Machine-learning estimates for possibly hypothetical materials (not first-principles results)

Zr<sub>7</sub>TiIr<sub>2</sub> (space group Pm-3m) by ML-r²SCAN, quasi-harmonic to first order → α<sub>V</sub>/3 at 300 K (r2SCAN) 7.5 ×10⁻⁶ K⁻¹
LaSbTe3 (space group P2/m), (001) surface by ML-r²SCAN+rVV10 → ionization energy 5.53 eV